Machine-learning estimates, not calculations

{"compound": "BN", "space_group": "F-43m", "system": "nearest-neighbor pair of lutetium in place of one boron atom and cadmium in place of one boron atom", "method": "ML-HSE06", "remark": "shallow levels aren't counted", "ε(+1/0) above the valence band maximum [eV]": 0.74}
{"compound": "4H-SiC", "system": "Se_Si-Sn_C pair", "method": "ML-estimated HSE06", "remark": "shallow levels aren't counted", "+1/0 thermodynamic level (from VBM) [eV]": 2.08}
{"compound": "monoclinic ZrO2", "system": "Ge_Zr-Si_Zr complex", "method": "ML-HSE06", "remark": "shallow levels aren't counted", "-3/-4 level, VBM-referenced [eV]": 5.2}
{"compound": "diamond cubic Si", "system": "single Ag atom replacing Si with substitutional Zn on the Si site as its nearest neighbour", "method": "ML-estimated HSE06", "remark": "shallow levels aren't counted", "ε(0/-1) referenced to the valence band edge [eV]": 0.42}
{"compound": "alpha-Al2O3", "system": "Ge atom occupying an Al lattice site neighboring a vanadium interstitial", "method": "surrogate HSE06", "remark": "shallow levels aren't counted", "(+3/+4) CTL above the VBM [eV]": 1.74}
{"compound": "In0.5Ga0.5As, with In and Ga in alternate (001) planes (the real alloy is mostly random)", "system": "complex of W on the Ga site and a Zn_Ga substitution", "method": "surrogate HSE06", "remark": "shallow levels aren't counted", "location of ε(+1/0) above the valence band edge [eV]": 0.48}
{"compound": "α-quartz SiO2", "space_group": "P3221", "system": "Be on Si's site next to Sn on Si's site", "method": "ML-predicted HSE06", "remark": "shallow levels aren't counted", "transition level for -1/-2 relative to the VBM [eV]": 3.13}
{"compound": "bixbyite Y2O3", "system": "nearest-neighbor pair of an Y vacancy and substitutional Sr on the Y sublattice", "method": "ML-predicted HSE06", "remark": "shallow levels aren't counted", "-1/-4 level relative to the VBM [eV]": 2.15}
{"compound": "wurtzite AlN", "system": "cadmium substituting for aluminum paired with the nitrogen vacancy", "method": "estimated HSE06", "remark": "shallow levels aren't counted", "transition level above valence band (+1/0) [eV]": 1.34}
{"compound": "monoclinic HfO2", "system": "Fe on Hf's site next to Nb on Hf's site", "method": "ML-HSE06", "remark": "shallow levels aren't counted", "thermodynamic -1/-2 level above the valence band [eV]": 4.29}
{"compound": "wurtzite GaN", "system": "Sn_Ga-W_Ga pair", "method": "surrogate HSE06", "remark": "shallow levels aren't counted", "transition level above valence band (+4/+3) [eV]": 0.71}
{"compound": "zinc-blende SiGe", "space_group": "F-43m", "system": "nearest-neighbour pair of a single K interstitial and substitutional Ag on the Ge site, an ordered alloy", "method": "estimated HSE06", "remark": "shallow levels aren't counted", "ε(0/-1) referenced to the valence band edge [eV]": 0.59}